Machine-learning estimates, not calculations

{"compound": "wurtzite gallium nitride", "system": "vanadium in an interstitial position complexed with Ge substituting for Ga", "method": "surrogate HSE06", "binding energy for (Ge(Ga)–vanadium(i))^3+ from Ge(Ga)^1+ + vanadium(i)^2+ (positive = bound) [eV]": -0.97}
{"compound": "monoclinic ZrO2", "space_group": "P21/c", "system": "Si-on-Zr substitution in the first coordination shell of an interstitial N atom", "method": "surrogate HSE06", "pair binding energy at total charge +3 [eV]": 2.22}
{"compound": "alpha-Al2O3", "space_group": "R-3c", "system": "single Si atom replacing O adjacent to B on the Al sublattice", "method": "ML-predicted HSE06", "complex binding energy with E_F at mid-gap [eV]": 1.95}
{"compound": "monoclinic HfO2", "system": "Fe on Hf's site next to interstitial F", "method": "ML-HSE06", "pair binding energy for a Fermi level at the host's own trapped hole's level [eV]": 0.04}
{"compound": "4H-SiC", "system": "Ga on C's site next to Ge on Si's site", "method": "estimated HSE06", "E_B (neutral) [eV]": 0.06}